face-centered cubic Ta, isolated Sr impurity by ML-r²SCAN → enthalpy of dissolution of the solute from its elemental form 4.37 eV
melt-quenched amorphous W9Ge26Te65 (at.%) by ML-r2SCAN+rVV10 (remark: a learned potential made the glass) → Young's modulus 23.8 GPa
Hf-Ta-V-Ga compound Hf12Ta3VGa8 in P2/m, (11-1) surface by ML-r²SCAN → surface energy 2.10 J/m²
melt-quenched amorphous B11H12Si77 (density 2.346 g/cm³) by ML-r²SCAN (remark: a learned potential made the glass) → static relative permittivity 17.8
tin copper oxide (SnCuO2) in P2/m, (111) surface by ML-r²SCAN → WF 4.58 eV
Cu2Sb/Si(110) Schottky contact by ML-r²SCAN → interfacial energy γ 0.69 J/m²
lead erbium bismuth selenide (Pb3Er8Bi5Se24) in Cm by ML-r2SCAN+rVV10 → shear modulus 18.9 GPa
Hg7FeAs8P8 in P1 by ML-r2SCAN+rVV10 → plasma energy 1.30 eV
ordered Cd0.5Mg0.5Se in Cm by ML-r²SCAN → ΔHf -1.10 eV atom⁻¹
lithium tantalum niobium oxide (Li2TaNbO6) in R3, Hf_Nb defect, at the chemical potential limit most favorable to the defect by ML-r2SCAN with HSE06 band edges (remark: further charges may be stable) → formation energy (EF = Eg/2) -0.29 eV
GeF4 in I4/mmm by ML-r²SCAN → bulk modulus 45.9 GPa
TeO2(101) (P41212)/Ag2O(100) (Pn-3m) heterostructure by ML-r2SCAN+rVV10 with HSE06 band edges → valence-band offset (film minus the substrate) -1.30 eV
Hg3H2Mo2O8 in P1 by ML-r2SCAN+rVV10 → shear modulus 14.6 GPa
SiGe (Ge content 40.625%)/AlGaAs (Al content 81.25%) heterojunction grown on Si0.75Ge0.25(001) by ML-HSE06 with spin–orbit coupling (remark: this method failed a lab check) → valence-band offset (first layer minus the second layer) 0.40 eV
Ca-Ga-Pd-Pt compound Ca2Ga12Pd3Pt in I-4m2 by ML-r²SCAN → plasma energy 4.09 eV
BiAlF6 in R-3 by ML-HSE → high-frequency dielectric constant 2.33
1L PtTe2 contacted by ZrSiSe by ML-r2SCAN+rVV10 with HSE06 band edges (remark: this method failed a lab check) → ΦBn 0.92 eV
monolayer BiOI on Tl(10-10) by ML-r2SCAN+rVV10 → ideal work of separation (unrelaxed) 0.32 J/m²
LaCu3Si2 in C2/m, (101) surface by ML-r²SCAN → WF 3.78 eV
Hf-Al compound HfAl7 in P4/mmm, (116) surface by ML-r²SCAN → surface energy 1.07 J/m²
melt-quenched amorphous As6Sb36Te58 (at.%) by ML-HSE (remark: a learned potential made the glass) → estimated electronic gap not counting tail states 1.22 eV
ordered Mg0.8Zn0.2Te in P3m1, (11-20) surface by ML-r²SCAN → valence band maximum below the vacuum level 5.90 eV
SrZrO3/Ba0.5Sr0.5Zr0.5Sn0.5O3 heterojunction grown on SrTiO3(001) by an ML model of a dielectric-dependent hybrid with spin–orbit coupling (remark: this method failed a lab check) → valence-band offset (first layer minus the second layer) 0.21 eV
MgBaP3O2N5 in P21/c by ML-r²SCAN → bulk modulus 110 GPa